compound	space group	functional	result
BSTi	I4mm	ML-DFT (r2SCAN)	B0 163 GPa
Ti5Si3/F-terminated diamond (111) interface	-	ML-DFT (r2SCAN)	specific interface energy γi -3.73 J m-2
B4CaV	P6/mmm	ML-DFT (r2SCAN)	plasma frequency ωp 3.87 eV
Ca2Ni4Ge3Si	P4mm	ML-DFT (r2SCAN)	B0 105 GPa